Estimates, from a fitted model

Columns: ML-estimated formation enthalpy [eV/atom]; ML-estimated hardness [GPa]
Al2BrCa2K6N5: -0.82 2.54
AsCa2HO5 (P2_1/c, monoclinic): -2.46 4.55
Li3Bi2I9 (lithium bismuth iodide): -0.79 0.65
Mn2Ni: -0.13 3.52
Br13Cd2Cs8H: -1.76 0.459
Nd2O15Si2Sn2Zr2: -3.18 8.6
CsTb3AgBr9Cl2: -2.04 0.97
P-3m1 HgH2: 0.26 0.97